# Values estimated by a neural network for real and hypothetical materials (not simulated directly)

We ran ML-r2SCAN+rVV10 on GaP(111)B on a LaP(100) substrate and found that its minimum interfacial distance is 2.23 Å.
We ran ML-r2SCAN+rVV10 on orthorhombic ordered K0.5Rb0.5VBr6 [Ama2] and found that its Young's modulus is 13.2 GPa.
When KO4H4F [Pbca] is calculated with ML-r²SCAN, the splitting of the top two valence bands is 0.000 eV.
When MgGa2Te4 [P-42m] (at 300 K) is calculated with ML-r2SCAN+rVV10, the lattice thermal conductivity (k_L) is 5.9 W m⁻¹ K⁻¹.
When orthorhombic BaMgRh [Pnma] is calculated with ML-r²SCAN, the CIE L* is 77.7.
We ran ML-r2SCAN+rVV10 on trigonal Ba2Sr2MnZn [P321] and found that its P(E_F) is -6 %.
We ran ML-rev-vdW-DF2 on monoclinic LaNb4S8 [C2/m] and found that its crystallographic density D_x is 4.62 g cm⁻³.
We ran ML-r2SCAN with spin–orbit coupling on monoclinic ordered Cs2Ge0.5Si0.5S3 [Cm] and found that its valence-band spin-splitting coefficient α is 0.0595 eV Å.
We ran ML-r²SCAN on La5Al2Zn9GaPt2 [Immm] and found that its density of states at the Fermi level is 0.480 per eV per atom.
When tetragonal CaMg7Te32Mo24 [P4bm] is calculated with ML-r2SCAN+rVV10, the T_D is 189 K.
When Zn15H16O4S [P-1] is calculated with ML-r2SCAN+rVV10, the V/N is 11.6 Å³/atom.
We ran ML-r2SCAN shifted to the HSE06 gap on CaMg3GeAs4 [I41/a] and found that its long-wavelength index of refraction is 3.07.